Formula	Symmetry	Method	R at λ = 633 nm [%]
RuPt$_{3}$	#221	ML-r2SCAN	78.5
La$_{2}$Pd$_{4}$Ga$_{5}$	#69	ML-r2SCAN	55.0
Ti$_{12}$Cu$_{4}$N$_{5}$	#65	ML-r2SCAN	53.8
PdAg$_{2}$	#12	ML-r²SCAN+rVV10	60.1
NCuAl$_{2}$	#65	ML-r2SCAN	48.9
La$_{2}$Ga$_{7}$	#62	ML-r2SCAN	63.4
AlVCu6	P4/mmm	ML-r2SCAN	60.5
Zr3NiRhAuIr3	P-6	ML-r2SCAN	54.1
Pt$_{8}$BiP$_{2}$	#12	ML-r2SCAN	58.2
SZrTiPd	#31	ML-r2SCAN	54.6
Ba$_{2}$Zn$_{7}$Sn	#115	ML-r2SCAN	61.7
SrIrZnCu2	P4/mmm	ML-r2SCAN	40.8